These calculated values have been blurred a little, so none is exact.

Evaluating the VBO (Al<sub>0.0625</sub>Ga<sub>0.9375</sub>As<sub>0.3125</sub>P<sub>0.6875</sub> − AlAs<sub>0.3125</sub>P<sub>0.6875</sub>) for Al0.0625Ga0.9375As0.3125P0.6875/AlAs0.3125P0.6875 on GaP(001) with approximate HSE06 + spin-orbit coupling gives 0.5 eV.
The approximate HSE06 + spin-orbit coupling functional places the VBO (In<sub>0.3125</sub>Al<sub>0.125</sub>Ga<sub>0.5625</sub>P − GaAs) for an In<sub>0.3125</sub>Al<sub>0.125</sub>Ga<sub>0.5625</sub>P/GaAs heterostructure on a (001) GaAs substrate at -0.6 eV.
The VBO (InAs − In<sub>0.375</sub>Al<sub>0.625</sub>As<sub>0.125</sub>Sb<sub>0.875</sub>) obtained with approximate HSE06 + spin-orbit coupling for an InAs/In<sub>0.375</sub>Al<sub>0.625</sub>As<sub>0.125</sub>Sb<sub>0.875</sub> heterostructure on a (001) GaSb substrate is about -0.43 eV.
The approximate HSE06 + spin-orbit coupling VBO (ZnSe<sub>0.25</sub>Te<sub>0.75</sub> − CdSe) for a ZnSeTe (Te fraction 0.75)/CdSe heterostructure on a (001) ZnTe substrate is about 0.69 eV.
The table lists the approximate HSE06 + spin-orbit coupling VBO (ZnS<sub>0.125</sub>Se<sub>0.875</sub> − ZnSe) for ZnS0.125Se0.875/ZnSe on GaAs(001) as about 0.1 eV.
Estimated VBO (Al<sub>0.9375</sub>Ga<sub>0.0625</sub>P − Al<sub>0.3125</sub>Ga<sub>0.6875</sub>P) for an AlGaP (Al fraction 0.9375)/AlGaP (Al fraction 0.3125) heterostructure on a (001) In<sub>0.0625</sub>Al<sub>0.9375</sub>P substrate (approximate HSE06 + spin-orbit coupling): about -0.64 eV.
Evaluating the VBO (ZnS<sub>0.5625</sub>Te<sub>0.4375</sub> − MgS) for a ZnSTe (Te fraction 0.4375)/MgS heterostructure on a (001) GaAs substrate with approximate HSE06 + spin-orbit coupling gives about 2.13 eV.
The approximate HSE06 + spin-orbit coupling value of the VBO (In<sub>0.5625</sub>Al<sub>0.4375</sub>As − InAs<sub>0.9375</sub>P<sub>0.0625</sub>) for an InAlAs (In fraction 0.5625)/InAsP (P fraction 0.0625) heterostructure on a (001) InAs substrate is about -0.2 eV.
Note on a SiSn (Sn fraction 0.125)/SiGe (Ge fraction 0.5) heterostructure on a (110) Si<sub>0.5</sub>Ge<sub>0.5</sub> substrate: VBO (Si<sub>0.875</sub>Sn<sub>0.125</sub> − Si<sub>0.5</sub>Ge<sub>0.5</sub>) with approximate HSE06 + spin-orbit coupling is about -0.14 eV.
The approximate dielectric-dependent hybrid + spin-orbit coupling number for the VBO (SrZr<sub>0.25</sub>Ti<sub>0.75</sub>O<sub>3</sub> − LaAl<sub>0.75</sub>Y<sub>0.25</sub>O<sub>3</sub>) of a SrZr<sub>0.25</sub>Ti<sub>0.75</sub>O<sub>3</sub>/LaAl<sub>0.75</sub>Y<sub>0.25</sub>O<sub>3</sub> heterostructure on a (001) SrTiO<sub>3</sub> substrate is -0.02 eV.
Our approximate HSE06 + spin-orbit coupling estimate of the VBO (In<sub>0.75</sub>Al<sub>0.25</sub>Sb − AlSb) for an InAlSb (In fraction 0.75)/AlSb heterostructure on a (001) In<sub>0.375</sub>Al<sub>0.625</sub>Sb substrate is 0.3 eV.
This section concerns an In<sub>0.375</sub>Al<sub>0.625</sub>As<sub>0.25</sub>Sb<sub>0.75</sub>/AlAsSb (Sb fraction 0.75) heterostructure on a (001) Al<sub>0.0625</sub>Ga<sub>0.9375</sub>Sb substrate, whose VBO (In<sub>0.375</sub>Al<sub>0.625</sub>As<sub>0.25</sub>Sb<sub>0.75</sub> − AlAs<sub>0.25</sub>Sb<sub>0.75</sub>) in approximate HSE06 + spin-orbit coupling is about 0.2 eV.
The short answer is that the approximate HSE06 + spin-orbit coupling VBO (In<sub>0.75</sub>Ga<sub>0.25</sub>As − In<sub>0.5</sub>Al<sub>0.5</sub>As) for an InGaAs (In fraction 0.75)/InAlAs (In fraction 0.5) heterostructure on a (001) InP substrate is 0.08 eV.
For reference, the approximate HSE06 + spin-orbit coupling VBO (Hg<sub>0.25</sub>Mg<sub>0.75</sub>S − Zn<sub>0.875</sub>Cd<sub>0.125</sub>Se) for Hg0.25Mg0.75S/Zn0.875Cd0.125Se on GaAs(001) is -0.90 eV.
We report the approximate HSE06 + spin-orbit coupling VBO (In<sub>0.1875</sub>Al<sub>0.8125</sub>As − AlP) for In0.1875Al0.8125As/AlP on GaAs(001) as 0.5 eV.
Going by approximate HSE06 + spin-orbit coupling, the VBO (Cd<sub>0.5</sub>Mg<sub>0.5</sub>S<sub>0.5</sub>Se<sub>0.5</sub> − CdS) for Cd0.5Mg0.5S0.5Se0.5/CdS on InP(001) should be 0.02 eV.
The approximate HSE06 + spin-orbit coupling functional places the VBO (In<sub>0.125</sub>Ga<sub>0.875</sub>As<sub>0.625</sub>P<sub>0.375</sub> − GaAs) for an In<sub>0.125</sub>Ga<sub>0.875</sub>As<sub>0.625</sub>P<sub>0.375</sub>/GaAs heterostructure on a (001) In<sub>0.4375</sub>Ga<sub>0.5625</sub>P substrate at about -0.2 eV.
